# Machine-learning estimates for known or invented materials (not simulated directly)

Formula & Space group & Functional & Result \\
\hline
PtS$_2$ & P6$_3$mc & ML-r²SCAN and r²SCAN+rVV10 & electronic permittivity 12.5 \\
AgRbBr$_2$ & I4/mcm & ML-DFT-r2SCAN & bulk modulus 20.0 GPa \\